{"formula": "KBaBiO4", "sg": "P4/nmm", "case": "neutral O vacancy, O-rich", "xc": "ML-r²SCAN+rVV10", "energy of formation [eV]": 1.32}
{"formula": "BaO3Ti", "sg": "Imma", "case": "neutral v_Ti center, titanium chemical potential at its upper limit", "xc": "ML-r2SCAN meta-GGA", "energy of formation [eV]": 13.82}
{"formula": "AsLa4OP2", "sg": "Cmcm", "case": "neutral v_O center, oxygen chemical potential at its upper limit", "xc": "ML-r2SCAN meta-GGA", "energy of formation [eV]": 6.34}
{"formula": "N5UZr4", "sg": "R-3m", "case": "neutral v_N center, nitrogen chemical potential at its upper limit", "xc": "ML-r2SCAN meta-GGA", "energy of formation [eV]": 3.62}
{"formula": "Au3BaTh2", "sg": "P6/mmm", "case": "neutral v_Ba center, barium chemical potential at its upper limit", "xc": "ML-DFT (PBEsol)", "energy of formation [eV]": 2.17}
{"formula": "Mn2FeMoO6", "sg": "R3", "case": "neutral O vacancy, O-rich", "xc": "ML-r2SCAN meta-GGA", "energy of formation [eV]": 4.33}
{"formula": "Au7Ca2Gd7O21S2", "sg": "P-1", "case": "neutral v_O center, oxygen chemical potential at its upper limit", "xc": "ML-r2SCAN meta-GGA", "energy of formation [eV]": 2.38}
{"formula": "O7Pu2Tl2", "sg": "Fd-3m", "case": "neutral v_O center, oxygen chemical potential at its upper limit", "xc": "ML-r2SCAN meta-GGA", "energy of formation [eV]": 1.60}
{"formula": "CaCu2GeSe4", "sg": "I-42m", "case": "neutral v_Se center, selenium chemical potential at its upper limit", "xc": "ML-r2SCAN meta-GGA", "energy of formation [eV]": 1.93}
{"formula": "Sc5CuIn4", "sg": "P4/mmm", "case": "neutral Cu vacancy, Cu-rich", "xc": "ML-r2SCAN meta-GGA", "energy of formation [eV]": 0.99}
{"formula": "AgAuHfMgO4", "sg": "Pmma", "case": "neutral v_O center, oxygen chemical potential at its upper limit", "xc": "ML-r²SCAN+U", "energy of formation [eV]": 4.08}
{"formula": "O4ThTi", "sg": "I41/a", "case": "neutral v_O center, oxygen chemical potential at its upper limit", "xc": "ML-r2SCAN meta-GGA", "energy of formation [eV]": 6.49}